Calculated results with some random noise added

| compound | space group | system | functional | remark | result |
|---|---|---|---|---|---|
| sapphire (Al2O3) | - | N on O's site next to Zr on Al's site | approximate HSE06 | N_O–Zr_Al(+4) may not be converged; the host may rearrange around N_O–Zr_Al(+4) | energy released by the reaction N_O(+3) + Zr_Al(+1) → N_O–Zr_Al(+4) -0.26 eV |
| monoclinic HfO2 | - | nearest-neighbour pair of S occupying one O site and Si on the Hf sublattice | approximate HSE06 | the host may rearrange around S_O–Si_Hf(+8); S_O–Si_Hf(+8) may not be converged; S_O(+8) may not be converged; a level of S_O–Si_Hf may be missing | binding energy (positive if they attract) (S_O(+8) + Si_Hf(0) → S_O–Si_Hf(+8)) 3.49 eV |
| wurtzite GaN | - | In on Ga's site next to Zn on Ga's site | approximate HSE06 | - | energy lowering upon pairing, In_Ga(0) + Zn_Ga(0) → In_Ga–Zn_Ga(0) 0.39 eV |
| β-Ga2O3 | - | first-neighbour pair formed by one In atom in place of a host Ga atom and the Zn_Ga substitutional defect | approximate HSE06 | - | fixed-charge binding energy for In_Ga(0) + Zn_Ga(+1) → In_Ga–Zn_Ga(+1) -0.52 eV |
| wurtzite BeO | - | vacant O site in the first coordination shell of an empty O lattice site | approximate HSE06 | - | reaction energy gain for v_O(-1) + v_O(0) → v_O–v_O(-1) 0.58 eV |
| 4H-SiC | P63mc | B substituting for Si adjacent to substitutional Be on the Si site | approximate HSE06 | - | binding energy in the neutral charge state -0.02 eV |
| silicon | - | V_Si-F_i complex | approximate HSE06 | - | pair binding energy at total charge +1 2.37 eV |
| InGaZnO4 | P2/m | W on the In site paired with a V_In vacancy, an ordered alloy | approximate HSE06 | the host may rearrange around v_In(0) | binding energy (positive if they attract) (between neutral defects) 7.16 eV |
| monoclinic ZrO2 | P21/c | Cl at an O site beside C on the O site | approximate HSE06 | a level of C_O–Cl_O may be missing | binding energy of the complex formed via C_O(+3) + Cl_O(+1) → C_O–Cl_O(+4) 0.13 eV |
| germanium | - | H interstitial beside a Bi atom occupying a Ge site | approximate HSE06 | - | binding energy for E_F pinned at mid-gap 1.09 eV |
| romarchite (SnO) | - | Na replacing a Sn atom paired with an extra, interstitial H atom | approximate HSE06 | - | binding energy (positive if they attract) (Fermi level at the valence band's top) 0.47 eV |
| bixbyite In2O3 | - | C_O-Hf_In complex | approximate HSE06 | - | binding energy (positive if they attract) (C_O(+2) + Hf_In(+1) + 3 e⁻ → C_O–Hf_In(0)) 0.15 eV |
| β-Si3N4 | - | oxygen substituting for nitrogen paired with oxygen at a nitrogen site | approximate HSE06 | some electrons of O_N–O_N(-3) may be the host's own; the host may rearrange around O_N(-1) | defect-pair binding energy for O_N(-1) + O_N(-1) + e⁻ → O_N–O_N(-3) 0.88 eV |
| zinc-blende GaAs | - | B_Ga-N_As pair | approximate HSE06 | - | binding energy (Fermi level at mid-gap) -0.61 eV |
| alpha-quartz SiO2 | P3221 | F_i-F_i pair | approximate HSE06 | F_i can rearrange into a lower defect | complex binding energy with E_F at mid-gap -0.62 eV |
| rhombohedral perovskite LaAlO3 | - | complex of a Ca_La substitution and Sr replacing a La atom | approximate HSE06 | - | pair binding energy (Ca_La(0) + Sr_La(0) → Ca_La–Sr_La(0)) -0.09 eV |
| SiGe, ordered as zinc blende (the real alloy is random) | - | nearest-neighbor pair of As substituting for Si and As substituting for Si | approximate HSE06 | As_Si–As_Si can rearrange into a lower defect | binding energy (positive if they attract) (Fermi level at the conduction band's bottom) -0.11 eV |
| wurtzite ZnO | - | Cu-on-Zn substitution and the Ga-on-Zn substitution side by side | approximate HSE06 | - | Fermi-level-dependent binding energy at the valence band's top -0.15 eV |
| quartz-type GeO2 | - | Al_Ge substitutional defect and a single Y atom replacing Ge side by side | approximate HSE06 | Al_Ge–Y_Ge can rearrange into a lower defect; Y_Ge can rearrange into a lower defect | charge-neutral pair binding energy 1.92 eV |
| zircon (ZrSiO4) | - | vacancy left by a missing O atom adjacent to Al at a site normally held by Si | approximate HSE06 | - | reaction energy gain for Al_Si(-1) + v_O(-1) → Al_Si–v_O(-2) -0.83 eV |
| hexagonal La2O3 | - | O vacancy beside Y at a La site | approximate HSE06 | - | fixed-charge binding energy (q = 0) -0.11 eV |